compound & symmetry & theory & result \\
\hline
La$_2$RhZnIn & Imm2, No. 44 & ML-r²SCAN & interband ε2 (1.5 eV) 23.0 \\
La$_3$Zr$_2$Zn$_3$ & Immm, No. 71 & ML-r²SCAN & interband ε2 (0.75 eV) 47.7 \\
GaB3As4 & P-43m & ML-r2SCAN shifted to the HSE06 gap & refractive index at long wavelengths 3.14 \\
Sr2ScFeS5 & No. 4 & ML-r²SCAN & hole mass (along c) 3.4 m_e \\